Fe2Pd2Au [No. 12] / ML-r2SCAN / ω_p,min 5.4 eV
HoZn4Ga2P5 [No. 123] / ML-r2SCAN / ω_p,min 1.0 eV
Ag2BiCaO6 [No. 139] / ML-r2SCAN+U / ω_p,min 1.1 eV
Cr2TaC2 [No. 15] / ML-r2SCAN / ω_p,min 1.8 eV
Ba2Tl2FeO6 [No. 12] / ML-r2SCAN+U / ω_p,min 0.6 eV
Ni5CdSe [P4/mmm] / ML-r2SCAN / ω_p,min 2.2 eV
Ti3MnNbCu2S9 [No. 99] / ML-r2SCAN / ω_p,min 0.9 eV
FeNi4Cu2 [No. 12] / ML-r2SCAN / ω_p,min 5.5 eV
Na3AgIn2 [Amm2] / ML-r2SCAN / ω_p,min 2.8 eV
Pt2NiZn [No. 123] / ML-r2SCAN / ω_p,min 5.4 eV
Hf12InNb3 [No. 123] / ML-r2SCAN / ω_p,min 2.8 eV
Sc2Al2In2Pd3Au3 [P3] / ML-r2SCAN / ω_p,min 2.9 eV
Ba3Pd2Sb4 [No. 12] / ML-r2SCAN+rVV10 / ω_p,min 1.2 eV
Sr4Ni [No. 139] / ML-r2SCAN+rVV10 / ω_p,min 2.2 eV
CuY6Se3S2 [No. 12] / ML-r2SCAN / ω_p,min 2.3 eV
In5Ag2Ga5 [No. 12] / ML-r2SCAN / ω_p,min 5.5 eV